Estimates for ideal, clean interfaces

Ni₃P(100) covered by PdHg(101)
functional: ML-predicted r2SCAN+rVV10
work per unit area to separate the interface into two free surfaces: 2.37 J m⁻²

CdAs₂(110) covered by Nb₄AlC₃(0001)
functional: ML-predicted r2SCAN+rVV10
remark: this method failed a lab check: work of separation
work per unit area to separate the interface into two free surfaces: 2.65 J m⁻²

cubic C(100) covered by UO₃(100)
functional: ML-predicted r2SCAN+rVV10
work per unit area to separate the interface into two free surfaces: 2.64 J m⁻²

CaCO₃(101̄4) covered by Ag(001)
functional: ML-predicted r2SCAN+rVV10
remark: this method failed a lab check: a work of adhesion's change between two substrates
reversible work per unit area to separate the interface into two free surfaces: 0.53 J m⁻²